Estimates, from a fitted model

# ML-estimated Debye temperature [kelvin]; ML-estimated atomic volume [Å³/atom]; ML-estimated room-temperature thermal conductivity [W/(m K)]
AlMo2C 510, 12.98, 27.5
AlPd2I 160, 20.4, 19.6
YbAlRh2 290, 15.69, 37.3
Co3BZn2 450, 10.82, 25.9
Tm3Pd20P6 250, 15.15, 15.3
cubic HfTaTi (space group Im-3m, no. 229) 170, 19.41, 15.6
cubic Er0.1Tb0.9P (space group Fm-3m, no. 225) 350, 23.0, 3.85
NbNiS 350, 14.07, 5.2
YbMn3As3 250, 19.33, 2.75
V3Te2S2 290, 19.11, 2.22
tetragonal Er0.4AgSb2Ir0.6 (space group P4/nmm, no. 129) 220, 22.1, 8.3
V0.3Ti0.7AlNi2 390, 12.73, 10.8
CaCo1.76Ni0.1As2 270, 16.61, 13.2
cubic SiRh2F (space group Fm-3m, no. 225) 320, 12.51, 17.0
YCl2.92F0.08 210, 30.0, 1.61
SrY2NiO5 420, 13.00, 2.83
Hf2TiNi4As4 350, 15.53, 2.88
Ho2Os3Si5 350, 16.01, 9.2
SWTiV 410, 14.41, 10.4
Rb0.12K1.88S 240, 33.7, 2.43
Al5Cu33Sb9TeP 270, 14.93, 27.8
tetragonal CdCu2Sn0.41Ge0.59Se4 (space group I-42m, no. 121) 230, 23.4, 1.88
SrYCoO4 450, 12.66, 3.09
HoAg2Pt 220, 18.60, 42.5